formula  functional  remark  electron barrier height [eV]
monolayer WSe2 on In(001)  ML-r²SCAN+rVV10 with HSE06 band edges  this method failed a lab check  0.67
IrO$_{2}$ (110)/monolayer MoSSe (Se side down)  ML-r²SCAN+rVV10 with HSE06 band edges  this method failed a lab check  1.71
Cu (110)/monolayer GaS  ML-r²SCAN+rVV10 with HSE06 band edges  this method failed a lab check  0.51
Ga (010)/monolayer BiOI  ML-r²SCAN+rVV10 with HSE06 band edges  this method failed a lab check  -0.36
NiTe$_{2}$/monolayer SnO  ML-r²SCAN+rVV10 with HSE06 band edges  this method failed a lab check  2.08
monolayer ZrSe2 on PtTe  ML-r²SCAN+rVV10 with HSE06 band edges  this method failed a lab check  0.24
HfTe$_{2}$/monolayer SnO  ML-r²SCAN+rVV10 with HSE06 band edges  this method failed a lab check  2.63
Ta (111)/monolayer GaTe  ML-r²SCAN+rVV10 with HSE06 band edges  this method failed a lab check  1.22
monolayer α-In2Se3 (tetrahedral In down) on NbS2  ML-r²SCAN+rVV10 with HSE06 band edges  this method failed a lab check  1.38
TiSe$_{2}$/monolayer WS$_{2}$  ML-r²SCAN+rVV10 with HSE06 band edges  this method failed a lab check  1.60
Ir (110)/monolayer arsenene  ML-r²SCAN+rVV10 with HSE06 band edges  this method failed a lab check  0.93
monolayer ZrSe2 on Ni(111)  ML-r²SCAN+rVV10 with HSE06 band edges  this method failed a lab check  0.30
NbN (100)/monolayer MoSSe (S side down)  ML-r²SCAN+rVV10 with HSE06 band edges  this method failed a lab check  0.31
monolayer MoSe2 on Ca2N  ML-r²SCAN+rVV10 with HSE06 band edges  this method failed a lab check  0.53
monolayer MoSSe (S side down) on Td-MoTe2  ML-r²SCAN+rVV10 with HSE06 band edges  this method failed a lab check  0.42
Os (0001)/monolayer BiOCl  ML-r²SCAN+rVV10 with HSE06 band edges  this method failed a lab check  -0.11
IrO$_{2}$ (110)/monolayer WS$_{2}$  ML-r²SCAN+rVV10 with HSE06 band edges  this method failed a lab check  1.56
TaN (100)/monolayer SnO  ML-r²SCAN+rVV10 with HSE06 band edges  this method failed a lab check  1.52
monolayer MoTe2 on HfN(100)  ML-r²SCAN+rVV10 with HSE06 band edges  this method failed a lab check  0.50
ZrSiS/monolayer MoSe$_{2}$  ML-r²SCAN+rVV10 with HSE06 band edges  this method failed a lab check  1.06
monolayer phosphorene on Ru(11-20)  ML-r²SCAN+rVV10 with HSE06 band edges  this method failed a lab check  0.68
HfTe$_{2}$/monolayer WSSe (S side down)  ML-r²SCAN+rVV10 with HSE06 band edges  this method failed a lab check  0.84
ZrSiSe/monolayer HfS$_{2}$  ML-r²SCAN+rVV10 with HSE06 band edges  this method failed a lab check  0.29
Ca$_{2}$N/monolayer GaTe  ML-r²SCAN+rVV10 with HSE06 band edges  this method failed a lab check  0.48
Cu (110)/monolayer PdSe$_{2}$  ML-r²SCAN+rVV10 with HSE06 band edges  this method failed a lab check  0.87
Au (110)/monolayer HfS$_{2}$  ML-r²SCAN+rVV10 with HSE06 band edges  this method failed a lab check  0.29
ZrSiTe/monolayer MoSSe (Se side down)  ML-r²SCAN+rVV10 with HSE06 band edges  this method failed a lab check  1.32
monolayer antimonene on NiSi2(111)  ML-r²SCAN+rVV10 with HSE06 band edges  this method failed a lab check  0.89
Ag (110)/monolayer antimonene  ML-r²SCAN+rVV10 with HSE06 band edges  this method failed a lab check  0.60
CoSi$_{2}$ (110)/monolayer PbI$_{2}$  ML-r²SCAN+rVV10 with HSE06 band edges  this method failed a lab check  0.50
Ni (111)/monolayer MoSi$_{2}$N$_{4}$  ML-r²SCAN+rVV10 with HSE06 band edges  this method failed a lab check  0.23
monolayer GaTe on CoSi2(111)  ML-r²SCAN+rVV10 with HSE06 band edges  this method failed a lab check  1.27